| crystal | symmetry | system | theory | result |
|---|---|---|---|---|
| Ba3As4 | Fdd2 | at 300 K | ML-r2SCAN+rVV10 | lattice thermal conductivity (kL) 1.24 W/mK |
| LaSe2Br4 | P-1 | - | ML-r2SCAN+rVV10 shifted to the HSE06 gap | optical birefringence at 589 nm 0.79 |
| MnVGe2O7 | C2 | - | ML-r2SCAN+U | E(VB) − E(VB−1) in the spin channel of the valence-band maximum 0.216 eV |
| Pt5GeP | P4/mmm | - | ML-r2SCAN | worst-axis ρ0λ 17.3 ×10⁻¹⁶ Ω m² |